Within ML-r2SCAN, hexagonal Ti$_{2}$PdO (P6$_{3}$/mmc, #194) is found to have a predicted band gap of 0.00 eV.